- a-Si–Al–Ti–O (28.3 at.% Si, 4.4 at.% Al, 1.4 at.% Ti and 65.9 at.% O): ML-r2SCAN meta-GGA (remark: a learned potential made the glass) formation energy -2.94 eV/atom
- a-Si–La–Sr–Y–O–N (20.9 at.% Si, 13.7 at.% La, 1.9 at.% Sr, 1.5 at.% Y, 52.7 at.% O and 9.3 at.% N): ML-r2SCAN meta-GGA (remark: a learned potential made the glass) formation energy -3.01 eV/atom
- a-Ta–Si–Mg–O–N (14.5 at.% Ta, 14.5 at.% Si, 9.1 at.% Mg, 37.1 at.% O and 24.8 at.% N): ML-r2SCAN meta-GGA (remark: a learned potential made the glass) formation energy -2.11 eV/atom
- amorphous Si48Sr40Al12 oxide: ML-r2SCAN meta-GGA (remark: a learned potential made the glass) formation energy -3.15 eV/atom
- a-Si–Sr–O–N (21.7 at.% Si, 20.9 at.% Sr, 43.6 at.% O and 13.8 at.% N): ML-r2SCAN meta-GGA (remark: a learned potential made the glass) formation energy -2.67 eV/atom
- a-SiSb (atomic ratio Si:Sb = 72:28): ML-r2SCAN+D3 (remark: a learned potential made the glass) formation energy -0.19 eV/atom
- a-Sb3S2: ML-r2SCAN+D3 (remark: a learned potential made the glass) formation energy -0.09 eV/atom
- amorphous Mg58Al36Si6 oxide: ML-r2SCAN meta-GGA (remark: a learned potential made the glass) formation energy -2.94 eV/atom
- a-GeSiSe (atomic ratio Ge:Si:Se = 19:22:59): ML-r2SCAN+D3 (remark: a learned potential made the glass) formation energy -0.28 eV/atom
- a-Ge–Ti–Al–O–N (32.67 at.% Ge, 1.39 at.% Ti, 0.7 at.% Al, 57.42 at.% O and 7.83 at.% N): ML-r2SCAN meta-GGA (remark: a learned potential made the glass) formation energy -1.95 eV/atom
- amorphous As69Y25Ta6 oxide: ML-r2SCAN meta-GGA (remark: a learned potential made the glass) formation energy -2.38 eV/atom
- a-GaGeTe (atomic ratio Ga:Ge:Te = 14:30:56): ML-r2SCAN+D3 (remark: a learned potential made the glass) formation energy -0.05 eV/atom
- a-Si–Al–Y–O (22.1 at.% Si, 11.4 at.% Al, 2.1 at.% Y and 64.4 at.% O): ML-r2SCAN meta-GGA (remark: a learned potential made the glass) formation energy -3.02 eV/atom
- a-GeAsTeSe (atomic ratio Ge:As:Te:Se = 12:11:65:12): ML-r2SCAN+D3 (remark: a learned potential made the glass) formation energy 0.06 eV/atom
- a-Ta–Al–Ti–O (14.9 at.% Ta, 13.9 at.% Al, 4.3 at.% Ti and 66.8 at.% O): ML-r2SCAN meta-GGA (remark: a learned potential made the glass) formation energy -3.00 eV/atom
- amorphous Si90Ti6Ta4 oxynitride with 24% N: ML-r2SCAN meta-GGA (remark: a learned potential made the glass) formation energy -2.39 eV/atom
- amorphous Si82Y18 oxynitride with 38% N: ML-r2SCAN meta-GGA (remark: a learned potential made the glass) formation energy -2.28 eV/atom
- a-GeAsSbS (atomic ratio Ge:As:Sb:S = 6:73:8:13): ML-r2SCAN+D3 (remark: a learned potential made the glass) formation energy 0.04 eV/atom
- amorphous Al72As28 oxynitride with 37% N: ML-r2SCAN meta-GGA (remark: a learned potential made the glass) formation energy -2.13 eV/atom
- a-GeTeSe (atomic ratio Ge:Te:Se = 16:19:65): ML-r2SCAN+D3 (remark: a learned potential made the glass) formation energy -0.04 eV/atom
- a-GeSiTeSe (atomic ratio Ge:Si:Te:Se = 45:11:12:32): ML-r2SCAN+D3 (remark: a learned potential made the glass) formation energy -0.05 eV/atom
- a-Si–Y–Ta–O (28.7 at.% Si, 3.7 at.% Y, 1.3 at.% Ta and 66.3 at.% O): ML-r2SCAN meta-GGA (remark: a learned potential made the glass) formation energy -3.00 eV/atom
- amorphous Si34Ta30Al27Sc9 oxynitride with 6% N: ML-r2SCAN meta-GGA (remark: a learned potential made the glass) formation energy -2.91 eV/atom
- amorphous Sc61Al27Sb12 oxide: ML-r2SCAN meta-GGA (remark: a learned potential made the glass) formation energy -3.20 eV/atom
- a-Al–Si–O–N (27.2 at.% Al, 14 at.% Si, 38.8 at.% O and 20 at.% N): ML-r2SCAN meta-GGA (remark: a learned potential made the glass) formation energy -2.35 eV/atom
- a-La–Al–Si–Ti–O (15.8 at.% La, 15.8 at.% Al, 3.9 at.% Si, 3.1 at.% Ti and 61.4 at.% O): ML-r2SCAN meta-GGA (remark: a learned potential made the glass) formation energy -3.38 eV/atom
- a-Ga–Ti–La–O (20.2 at.% Ga, 13.1 at.% Ti, 4.1 at.% La and 62.6 at.% O): ML-r2SCAN meta-GGA (remark: a learned potential made the glass) formation energy -2.71 eV/atom
- a-Si–La–Al–O (18.5 at.% Si, 12 at.% La, 5.8 at.% Al and 63.7 at.% O): ML-r2SCAN meta-GGA (remark: a learned potential made the glass) formation energy -3.25 eV/atom
- amorphous Mg51Si41Ti8 oxide: ML-r2SCAN meta-GGA (remark: a learned potential made the glass) formation energy -2.95 eV/atom
- a-GaGeSiS (atomic ratio Ga:Ge:Si:S = 14:13:4:69): ML-r2SCAN+D3 (remark: a learned potential made the glass) formation energy -0.39 eV/atom
- a-Ta–Si–La–O–N (15.1 at.% Ta, 11.5 at.% Si, 9.4 at.% La, 42.2 at.% O and 21.8 at.% N): ML-r2SCAN meta-GGA (remark: a learned potential made the glass) formation energy -2.46 eV/atom
- amorphous Sb73Al27 oxide: ML-r2SCAN meta-GGA (remark: a learned potential made the glass) formation energy -2.10 eV/atom